Surrogate-model predictions

estimated hybrid DFT (HSE06) run on 4H-SiC (P63mc), Ta on Si's site next to vanadium (V, which isn't a vacancy) on Si's site (remark: shallow levels aren't counted) finished: transition level below conduction band (0/-1) = 0.51 eV